crystal & symmetry & case & functional & remark & result \\
\hline
BaY4Si5O17 & P21/m & La on Ba's site & ML-r2SCAN with HSE06 band edges & further charges may be stable & (0/-) acceptor level above the valence band 6.44 eV \\
amorphous Si60B40 oxynitride with 66% N & - & - & ML-r2SCAN+rVV10 & a learned potential made the glass & Young's modulus 155 GPa \\
glassy Ta$_{23.4}$Ba$_{9.1}$O$_{67.5}$ & - & - & ML-r2SCAN with HSE06's shift & a learned potential made the glass; this method failed a lab check & estimated E$_{Tauc}$ 4.91 eV \\
Ti2NbCr5BiB2 & Pmn21 & - & ML-DFT-r2SCAN & - & shear modulus 98 GPa \\
niobium disulfide/monolayer zirconium nitride chloride junction & - & - & ML-r2SCAN+rVV10 & - & ideal work of separation (unrelaxed) 0.24 J/m² \\
pyrochlore Ho$_{2}$Hf$_{2}$O$_{7}$(111) surface & - & - & ML-DFT-r2SCAN & - & surface energy σ 1.16 J/m² \\
Ba$_{2}$ZnSb$_{2}$ & Ibam, orthorhombic & Dy-on-Zn substitution (DyZn), growth conditions most conducive to defect formation & ML-r2SCAN+rVV10 with HSE06 band edges & further charges may be stable & defect formation energy at mid-gap 1.08 eV \\
Tc3Ni9Ga3Al & P4/mmm & - & ML-DFT-r2SCAN & - & Drude plasma frequency 3.19 eV \\